Estimates from a network trained on simulations for real and hypothetical materials (not first-principles results)

When a 4H SiC(11-20)/TiO2(101) (I4_1/amd) stack is calculated with ML-r2SCAN+rVV10 with HSE06 band edges, the valence offset (film less substrate) is 2.3 eV.
When a (110)-oriented In1 Ir2 Rh1 surface [Fm-3m, #225] is calculated with ML-r2SCAN, the work function is 4.9 eV.
We ran ML-PBEsol on Hf1 Sc2 Te4 [P4_2/mnm, #136] and found that its formation energy is -1.0 eV/atom.
When O interstitial migration in Ca3 O2 [Fddd, #70] (ion charge: 2, path: the easiest) is calculated with ML-r2SCAN on a learned potential's paths, the migration barrier is 1.2 eV.
When a (001)-oriented Ca1 Li2 Se4 Sn1 surface [I-42m, #121] is calculated with ML-r2SCAN+rVV10, the ionization potential is 5.4 eV.
We ran ML-r2SCAN on Al9 La1 Rh2 [I4_1/amd, #141] and found that its plasma frequency is 2.6 eV.
We ran ML-r2SCAN+rVV10 with HSE06 band edges on Al(111) on LaAlO3(10−10) (rhombohedral perovskite structure) and found that its electron barrier is 1.3 eV.
We ran ML-r2SCAN on Co26 O27 Pb1 [F-43m, #216] and found that its electronic permittivity by r2SCAN is 6.9.
We ran ML-r2SCAN+U on Cl3 F23 Nb3 Ni1 Zn1 [P-1, #2] and found that its predicted band gap is 1.0 eV.
When Sb(0001) on TiO2(101) (anatase structure) is calculated with ML-r2SCAN+rVV10 with HSE06 band edges, the electron barrier is 0.3 eV.
When an InAs/In0.25Al0.75As0.125Sb0.875 heterostructure (substrate: GaSb(001)) is calculated with ML-HSE06 + SOC (remark: this method failed a lab check), the hole barrier from the first layer into the second is -0.3 eV.
When a Ca3SnO(100) (Pm-3m)/LaAsTe(001) (Pnma) stack is calculated with ML-r2SCAN+rVV10 with HSE06 band edges, the valence offset (film less substrate) is 1.2 eV.
When a Sr0.5Pb0.5Zr0.25Ge0.75O3/KNb0.25Ta0.75O3 heterostructure (substrate: KNbO3(001)) is calculated with an ML model of a dielectric-dependent hybrid + SOC (remark: this method failed a lab check), the hole barrier from the first layer into the second is 0.8 eV.
We ran ML-HSE06 + SOC on Hg0.3125Zn0.6875Se/In0.5Al0.375Ga0.125As on In0.5Al0.5As(001) (remark: this method failed a lab check) and found that its hole barrier from the first layer into the second is -0.3 eV.
When the Sc(10-10)–1L HfSe2 interface is calculated with ML-r2SCAN+rVV10, the unrelaxed work of separation is 2.2 J/m².
When a (10-11)-oriented C3 Mo2 Re1 surface [P-62m, #189] is calculated with ML-r2SCAN+rVV10, the work function is 4.7 eV.
When crystalline Mo3Ru on amorphous HfO2 is calculated with ML-r2SCAN (remark: a learned potential made the glass; this method failed a lab check), the effective work function is 4.1 eV.
We ran ML-HSE06 + SOC on a ZnSe/GaP0.5As0.5 heterostructure (substrate: AlP(001)) (remark: this method failed a lab check) and found that its electron barrier from the first layer into the second is 0.2 eV.
We ran ML-r2SCAN+rVV10 on Pb1 S14 Si3 W2 [C2, #5] and found that its predicted band gap is 0.9 eV.
When In replacing Cd in ordered Cd0.2Zn0.8Se [R3m, #160] is calculated with ML-HSE06 (remark: further charges may be stable), the transition level above valence band (+1/0) is 1.9 eV.
We ran ML-r2SCAN+U+rVV10 on the (0001) surface of HgFePuO6 [P-31c] and found that its ionization potential is 7.2 eV.
We ran ML-HSE06 on Co3 F16 Ru2 Zn1 [P-1, #2] and found that its electronic permittivity is 2.7.
We ran an ML model of a learned potential on a-S46Se26Si18Ge10 and found that its density is 2.4 g/cm³.
When In0.375Ga0.625As/In0.125Al0.875As on AlP0.625Sb0.375(001) is calculated with ML-HSE06 + SOC (remark: this method failed a lab check), the hole barrier from the first layer into the second is 0.5 eV.
When Bi3 N1 Se2 [Cmmm, #65] is calculated with ML-r2SCAN+rVV10, the predicted band gap is 0.0 eV.
When Co2ZrMg [P4/mmm] is calculated with ML-r2SCAN, the shear modulus is 65 GPa.
When a-SrO-ZrO2 (molar ratio 94:6) is calculated with ML-r2SCAN+rVV10 (remark: a learned potential made the glass), the Young's modulus is 53 GPa.
When Au and Sn on each other's sites in SrAu2Sn2 [P4/nmm] (charge: 0) is calculated with ML-r2SCAN, the energy to exchange two nearby atoms is 0.7 eV.
We ran ML-r2SCAN+rVV10 with HSE06 band edges on TiAl(001) (P4/mmm)/Bi2Se3(0001) (R-3m) (remark: this method failed a lab check) and found that its electron barrier is -0.6 eV.
We ran ML-r2SCAN on a neutral vacant O site in Ca2 O6 P1 Y1 [Cmc2_1, #36] (O-rich chemical potentials) and found that its formation energy is 5.4 eV.
We ran ML-r2SCAN+rVV10 with HSE06 band edges on the Bi(0001)/Ca-terminated CaTiO3(010) (orthorhombic perovskite structure) interface and found that its electron barrier is 2.0 eV.
We ran ML-r2SCAN+rVV10 on the Ni(111)–1L GaSe interface and found that its unrelaxed work of separation is 0.9 J/m².